| Crystal | Theory | Remark | Ideal work of separation [J/m²] |
|---|---|---|---|
| ZnTiO3(0001) grown on BP(110) | ML-r2SCAN+rVV10 | this method failed a lab check | 0.7 |
| SnF4(001) grown on AlAs(110) | ML-r2SCAN+rVV10 | this method failed a lab check | 1.0 |
| As2Te3(001) grown on ferroelectric orthorhombic ZrO2(210), fit 2 | ML-r2SCAN+rVV10 | this method failed a lab check | 0.5 |
| Fm-3m K2Te(110) on Fm-3m Na2Te(110) | ML-r2SCAN+rVV10 | this method failed a lab check | 0.5 |
| InGaSb2(100) [zincblende (110)] grown on rhombohedral InSe(0001) | ML-r2SCAN+rVV10 | this method failed a lab check | 0.2 |
| ScGe2(010) grown on CdZnTe2(112) [zincblende (110)] | ML-r2SCAN+rVV10 | this method failed a lab check | 1.0 |
| BaO2(001) grown on MoSe2(0001) | ML-r2SCAN+rVV10 | this method failed a lab check | 0.4 |
| FeCo(110) grown on InGaAs2(100) [zincblende (110)] | ML-r2SCAN+rVV10 | this method failed a lab check | 2.3 |
| NaF(100) grown on BaTiF6(11-20) | ML-r2SCAN+rVV10 | this method failed a lab check | 0.3 |
| CuGaS2(110) grown on AlF3(01-12) | ML-r2SCAN+rVV10 | this method failed a lab check | 0.4 |
| TiC(100) grown on GaS(0001) | ML-r2SCAN+rVV10 | this method failed a lab check | 0.4 |
| P6/mmm VB2(10-12) on Pmn21 AgCu2PS4(010) | ML-r2SCAN+rVV10 | this method failed a lab check | 2.4 |
| HfN(100) grown on Pt2Si(101) | ML-r2SCAN+rVV10 | this method failed a lab check | 2.7 |
| P21/m PbTi3O7(001) on Pmn21 Te2SO7(010) | ML-r2SCAN+rVV10 | this method failed a lab check | 0.3 |
| Fm-3m NaI(100) on Pnma CaSnO3(010) | ML-r2SCAN+rVV10 | this method failed a lab check | 0.8 |
| Ba3SnO(110) grown on trigonal SiO2(10-10), fit 3 | ML-r2SCAN+rVV10 | this method failed a lab check | 2.2 |
| MnAl(101) grown on cubic TaN(100) | ML-r2SCAN+rVV10 | this method failed a lab check | 2.5 |
| La2Hf2O7(110) grown on PrOCl(001) | ML-r2SCAN+rVV10 | this method failed a lab check | 0.4 |
| SrTiN2(001) grown on BaHfN2(001) | ML-r2SCAN+rVV10 | this method failed a lab check | 1.3 |
| PtCoO2(0001) grown on YTaO4(001) | ML-r2SCAN+rVV10 | this method failed a lab check | 2.8 |
| TaSi2(0001) grown on ZrSi2(010) | ML-r2SCAN+rVV10 | this method failed a lab check | 4.2 |
| Pnma NiSi(001) on Pm-3m BaSnO3(110) | ML-r2SCAN+rVV10 | this method failed a lab check | 2.3 |
| Pt(100) grown on YNbTe4(100) [I41/amd] | ML-r2SCAN+rVV10 | this method failed a lab check | 2.2 |
| TiC(100) grown on Sb(0001) | ML-r2SCAN+rVV10 | this method failed a lab check | 0.6 |